Predictions of a model fitted to DFT for real and hypothetical materials.

Formula & Symmetry & Functional & Remark & Lower limit of lattice thermal conductivity [W/(m·K)] \\
\hline
Sc2Rh2Ge & Immm & ML-r2SCAN & probably metallic, and in good metals electrons carry most of the heat & 0.810 \\
HfTaVZn6 & P6/mmm & ML-r2SCAN & probably metallic, and in good metals electrons carry most of the heat & 1.00 \\
Hf2IrN2 & I4/mmm & ML-r2SCAN & probably metallic, and in good metals electrons carry most of the heat & 1.22 \\
Ba7CaMnY7O24 & P-6m2 & ML-r²SCAN+U & - & 1.12 \\
GdHf3 & Pm-3m & ML-r2SCAN & probably metallic, and in good metals electrons carry most of the heat & 0.476 \\
Y5V4Te9C3 & R-3m & ML-r²SCAN+rVV10 & probably metallic, and in good metals electrons carry most of the heat & 0.581 \\
Ti5C4O2 & C2/m & ML-r2SCAN & probably metallic, and in good metals electrons carry most of the heat & 2.42 \\
KLaS2 (potassium lanthanum sulfide) & R-3m & ML-r²SCAN+rVV10 & - & 0.596 \\
TiMnB4 & Immm & ML-r2SCAN & probably metallic, and in good metals electrons carry most of the heat & 3.10 \\
Sr3Al2Ga4Sn6 & I4/mmm & ML-r2SCAN & probably metallic, and in good metals electrons carry most of the heat & 0.401 \\
Zr5CoTa3 & P63/mcm & ML-r2SCAN & probably metallic, and in good metals electrons carry most of the heat & 0.656 \\
Ti2CO & Imma & ML-r2SCAN & probably metallic, and in good metals electrons carry most of the heat & 2.47 \\
Ni3RhPd2 & Pmmm & ML-r2SCAN & probably metallic, and in good metals electrons carry most of the heat & 1.12 \\
ZrGe9Ga2 & P4/mmm & ML-r2SCAN & probably metallic, and in good metals electrons carry most of the heat & 0.726 \\
LaPd2Sb2 & P4332 & ML-r²SCAN+rVV10 & probably metallic, and in good metals electrons carry most of the heat & 0.502 \\
La3Al3Sb2Ir3Os2 & Imm2 & ML-r2SCAN & probably metallic, and in good metals electrons carry most of the heat & 0.657 \\
Ba2Cu2ThS5 & C2/m & ML-r2SCAN & - & 0.598 \\
La4Zn3Ga & R-3m & ML-r2SCAN & probably metallic, and in good metals electrons carry most of the heat & 0.476 \\
Ca6Zn2Ga & Immm & ML-r2SCAN & probably metallic, and in good metals electrons carry most of the heat & 0.519 \\
Sc3Ga3ReSi2 & R-3m & ML-r2SCAN & probably metallic, and in good metals electrons carry most of the heat & 0.99 \\
Y2TaVSi2 & P-4m2 & ML-r2SCAN & probably metallic, and in good metals electrons carry most of the heat & 0.87 \\
Rb4PbCl6 & Aem2 & ML-r²SCAN+rVV10 & - & 0.337 \\
CoPtSn4 & P4/mmm & ML-r2SCAN & probably metallic, and in good metals electrons carry most of the heat & 0.590 \\
Mg5Ti2Ir3Rh6 & P4/mmm & ML-r2SCAN & probably metallic, and in good metals electrons carry most of the heat & 1.04 \\